Estimated by a model fitted to DFT

Crystal  Theory  Remark  Work of separation W_sep [J m⁻²]
hexagonal Hf(10-11) covered by cubic Pd(111)  estimated r2SCAN+rVV10  -  5.28
cubic VH2(111) covered by cubic TiC(100)  estimated r2SCAN+rVV10  -  2.17
cubic Cu3NbS4(110) covered by cubic NiAl(110)  estimated r2SCAN+rVV10  this method failed a lab check: work of separation  1.07
tetragonal TlInSe2(100) covered by hexagonal Ru(0001)  estimated r2SCAN+rVV10  this method failed a lab check: work of separation  1.62
In(101) coating on Ti-ended TiB2(0001)  estimated r2SCAN+rVV10  this method has passed no lab check, and failed one on pairs that react  3.38
P42/mnm TiO2(110) on R-3m Sr3V2O8(01-12)  estimated r2SCAN+rVV10  -  0.57
P63/mmc MnAs(10-10) on Fm-3m Li3Sb(100)  estimated r2SCAN+rVV10  this method failed a lab check: work of separation  1.02
cubic Na(100) covered by orthorhombic PtGe(011)  estimated r2SCAN+rVV10  -  1.57
tetragonal Dy2O2Te(101) covered by monoclinic PbTi3O7(001)  estimated r2SCAN+rVV10  -  1.84
Ag(001) on B-ended TiB2(0001) (aluminium diboride structure)  estimated r2SCAN+rVV10  this method has passed no lab check, and failed one on pairs that react  2.82
P6/mmm YbSi2(10-11) on I-42d ZnGeAs2(110)  estimated r2SCAN+rVV10  this method failed a lab check: work of separation  1.3
orthorhombic Sr2PdO3(001) covered by cubic Cu(100)  estimated r2SCAN+rVV10  this method failed a lab check: work of separation  0.9